Approximate values: calculated results with some random noise added.

For the segregation energy per point defect for a (112̄1) grain boundary in ruthenium where O occupies void 1 and C occupies void 3, the approximate r²SCAN (Ansatz, relaxing) value is -0.3 eV.
Our approximate r²SCAN (Ansatz, on a learned potential's structure, grain ang: 11.5, mesh ang: 24) estimate of the segregation energy per point defect for the Ir Σ13(134) GB with interstitial C (site 3), substitutional F (expanded site) and substitutional N (compressed site) is about -1.3 eV.
If you need the segregation energy per point defect for the Ru (101̄1) GB with interstitial C (site 3, 2× supercell), approximate r²SCAN (Ansatz, on a learned potential's structure, coarse mesh) gives about -0.1 eV.
The approximate r²SCAN (Ansatz, on a learned potential's structure, mesh ang: 24, spin orbit: True) segregation energy per point defect for the Ir Σ19(331) GB with O_i at site 1 is -1.65 eV.
